Surrogate-model predictions

At the surrogate DFT (r2SCAN) level, migration of the titanium interstitial in cubic cadmium telluride (CdTe) (space group F$\bar{4}$3m, no. 216) (zinc-blende, q=0) shows a migration barrier of 0.69 eV.

At the ML-estimated DFT (r2SCAN) level, diffusion of the $\mathrm{In_{Si}}$-$\mathrm{Vac_{Si}}$ complex in hexagonal silicon carbide (SiC) (space group P6$_3$mc, no. 186) (4H, q=-2) shows a migration barrier of 3.72 eV.

According to ML-estimated DFT (r2SCAN), migration of the tungsten interstitial in tetragonal hafnium silicate (HfSiO$_4$) (space group I4$_1$/amd, no. 141) (zircon-type, q=+4) has a migration barrier of 1.33 eV.

According to ML-DFT (r2SCAN), migration of the phosphorus interstitial in hexagonal molybdenum disulfide (MoS$_2$) (space group P6$_3$/mmc, no. 194) (bulk 2H, q=-1) has a migration barrier of 0.98 eV.

At the estimated DFT (r2SCAN) level, F migration by the vacancy mechanism in TiO2 (space group P42/mnm) (rutile, on O's site, paired with a vacancy of O, charge +3) shows a migration barrier of 0.96 eV.

According to ML-predicted DFT (r2SCAN), migration of the platinum interstitial in tetragonal zirconium silicate (ZrSiO$_4$) (space group I4$_1$/amd, no. 141) (zircon-type, q=+2) has a migration barrier of 1.14 eV.

At the surrogate DFT (r2SCAN) level, migration of the platinum interstitial in tetragonal germanium dioxide (GeO$_2$) (space group P4$_2$/mnm, no. 136) (rutile, q=+4) shows a migration barrier of 1.85 eV.

According to ML-predicted DFT (r2SCAN), migration of the zinc interstitial in tetragonal zirconia (ZrO$_2$) (space group P4$_2$/nmc, no. 137) (tetragonal, q=+2) has a migration barrier of 1.68 eV.

According to surrogate DFT (r2SCAN), diffusion of the $\mathrm{I_{Co}}$-$\mathrm{Vac_{Co}}$ complex in hexagonal cobalt (Co) (space group P6$_3$/mmc, no. 194) (hcp) has a migration barrier of 1.01 eV.

According to surrogate DFT (r2SCAN), migration of the gallium interstitial in cubic indium oxide (In$_2$O$_3$) (space group Ia$\bar{3}$, no. 206) (bixbyite, q=+1) has a migration barrier of 1.18 eV.

At the estimated DFT (r2SCAN) level, diffusion of the $\mathrm{Nb_{Ag}}$-$\mathrm{Vac_{Ag}}$ complex in cubic silver (Ag) (space group Fm$\bar{3}$m, no. 225) (fcc) shows a migration barrier of 0.61 eV.

According to estimated DFT (r2SCAN), migration of the potassium interstitial in cubic germanium (Ge) (space group Fd$\bar{3}$m, no. 227) (diamond-cubic, q=+1) has a migration barrier of 1.26 eV.

At the ML-predicted DFT (r2SCAN) level, W migration by the interstitial mechanism in Ga2O3 (space group C2/m) (β-phase, charge +2) shows a migration barrier of 1.19 eV.

According to ML-predicted DFT (r2SCAN), P migration by the interstitial mechanism in HfO2 (space group Pca21) (polar orthorhombic, charge +3) has a migration barrier of 1.41 eV.

At the ML-predicted DFT (r2SCAN) level, diffusion of the $\mathrm{Ni_{Ca}}$-$\mathrm{Vac_{Ca}}$ complex in cubic calcium fluoride (CaF$_2$) (space group Fm$\bar{3}$m, no. 225) (fluorite-type, q=0) shows a migration barrier of 2.31 eV.

At the ML-estimated DFT (r2SCAN) level, S migration by the interstitial mechanism in GaP (space group F-43m) (zinc-blende, charge +2) shows a migration barrier of 1.41 eV.

At the ML-predicted DFT (r2SCAN) level, migration of the hafnium interstitial in cubic YAG (Y$_3$Al$_5$O$_{12}$) (space group Ia$\bar{3}$d, no. 230) (garnet, q=+4) shows a migration barrier of 1.8 eV.

At the ML-hybrid DFT (HSE06) level, migration of the tin interstitial in cubic zinc sulfide (ZnS) (space group F$\bar{4}$3m, no. 216) (zinc-blende, q=+4) shows a migration barrier of 1.94 eV.

According to ML-hybrid DFT (HSE06), migration of the iodine interstitial in hexagonal aluminum nitride (AlN) (space group P6$_3$mc, no. 186) (wurtzite, q=+1) has a migration barrier of 1.6 eV.

According to ML-estimated DFT (r2SCAN), migration of the hydrogen interstitial in hexagonal gallium nitride (GaN) (space group P6$_3$mc, no. 186) (wurtzite, q=-1) has a migration barrier of 1.57 eV.

At the ML-estimated DFT (r2SCAN) level, migration of the gold interstitial in cubic yttrium oxide (Y$_2$O$_3$) (space group Ia$\bar{3}$, no. 206) (bixbyite, q=+3) shows a migration barrier of 1.64 eV.

According to surrogate DFT (r2SCAN), migration of the ruthenium interstitial in cubic gallium antimonide (GaSb) (space group F$\bar{4}$3m, no. 216) (zinc-blende, q=0) has a migration barrier of 0.82 eV.

At the ML-predicted DFT (r2SCAN) level, diffusion of the $\mathrm{Te_{P}}$-$\mathrm{Vac_{P}}$ complex in cubic indium phosphide (InP) (space group F$\bar{4}$3m, no. 216) (zinc-blende, q=+4) shows a migration barrier of 2.1 eV.

According to ML-hybrid DFT (HSE06), migration of the iron interstitial in rhombohedral alumina (Al$_2$O$_3$) (space group R$\bar{3}$c, no. 167) (corundum, q=+4) has a migration barrier of 3.98 eV.